These calculated values have been blurred a little, so none is exact

In0.5Ga0.5As, with In and Ga in alternate (001) planes (the real alloy is mostly random), P_As-V_As pair [+1] / approximate r2SCAN / rate-limiting migration barrier (within the (0 0 1) plane) 2.43 eV
rhombohedral LaAlO3 (R-3c), 1NN complex of the O monovacancy with the O monovacancy / approximate HSE06 / transition level above valence band (+1/0) 4.23 eV
diamond cubic Si, Au on Si's site next to C on Si's site / approximate HSE06 (remark: at or just beyond a band edge in HSE06) / ε(-1/-2) − E_V 1.2 eV
2H-MoS2 (P63/mmc), nearest-neighbour configuration of the V_Mo defect and one Ti atom in place of a host Mo atom / approximate HSE06 / transition level above valence band (-1/-2) 0.34 eV
α-Al2O3, C in place of one Al atom paired with substitutional N on the O sublattice / approximate HSE06 / (-2/-3) level measured from the valence band maximum 7.39 eV
m-ZrO2, Cl_O-La_Zr pair / approximate HSE06 / transition level below conduction band (+4/+2) 4.56 eV
La2O3 (P-3m1), migration of interstitial manganese, hexagonal, charge +2, unpaired electrons: 5 / approximate HSE06 (remark: The lowest form's or the saddle's largest moves, in the smaller cell and then in HSE06, add up to over 0.8 Å, so HSE06's value is less sure) / energy barrier for diffusion (excluding formation) (within the (0 0 1) plane) 0.19 eV
4H-SiC, O on C's site next to Ti on Si's site / approximate HSE06 / (0/-1) level measured from the valence band maximum 2.72 eV